Neural-network predictions for real and hypothetical materials (not simulated directly)

1. dialuminum triselenide (Al2Se3) (Cc, monoclinic), cobalt on the aluminum site (Co_Al): ML-HSE06 (remark: further charges may be stable) acceptor level (0/1-) above Ev 0.47 eV
2. AgInSe2 (I-42d), Se on In's site: ML-HSE06 (remark: further charges may be stable) acceptor level (0/1-) above Ev 0.67 eV
3. Ho2WO6 (P212121), Mg on Ho's site: ML-r²SCAN with HSE06 band edges (remark: further charges may be stable; 4f levels left out) acceptor level (0/1-) above Ev 1.29 eV
4. CuScS2 (P3m1, trigonal), copper monovacancy (V_Cu): ML-r²SCAN with HSE06 band edges (remark: further charges may be stable) acceptor level (0/1-) above Ev 0.00 eV